Machine-learning estimates, not calculations

Compound & Functional & Remark & Ideal work of separation [J m-2] \\
\hline
Im-3m W(100) on Fm-3m LaH2(110) & ML-r²SCAN+rVV10 & - & 2.32 \\
HfB$_{2}$ (0001)/La$_{4}$Ti$_{3}$O$_{12}$ (01$\bar{1}$2) & ML-r²SCAN+rVV10 & this method failed a lab check: work of separation & 1.75 \\
Zr$_{3}$O (0001)/Mo$_{5}$Ge$_{3}$ (101) & ML-r²SCAN+rVV10 & - & 4.23 \\
Co$_{2}$MnSn (100)/LaMg$_{2}$ (110) & ML-r²SCAN+rVV10 & - & 3.16 \\